crystal & method & remark & mass density [g/cm³] \\
\hline
amorphous Al51Si29Li20 oxide & ML-r²SCAN+rVV10 & a learned potential made the glass & 2.64 \\
a-Al2O3-ZrO2-Ta2O5-SiO2 (32.5 mol% ZrO2, 13 mol% Ta2O5 and 4.9 mol% SiO2, balance Al2O3) & ML-r²SCAN+rVV10 & a learned potential made the glass & 4.75 \\
amorphous Co63B21P9Ti7 alloy & ML-r²SCAN & a learned potential made the glass & 7.58 \\
a-P71Al17Ge7Te5 & ML-r²SCAN+rVV10 & a learned potential made the glass & 3.25 \\
a-Te57Ge32As11 & ML-r²SCAN+rVV10 & a learned potential made the glass & 5.34 \\
a-Se48P30Si22 & ML-r²SCAN+rVV10 & a learned potential made the glass & 3.20 \\
a-Ti0.5B0.5OxNy (N/(N+O) = 0.51) & ML-r²SCAN+rVV10 & a learned potential made the glass & 3.30 \\
a-BaO-HfO2-Y2O3 (29.7 mol% HfO2 and 9.9 mol% Y2O3, balance BaO) & ML-r²SCAN+rVV10 & a learned potential made the glass & 6.20 \\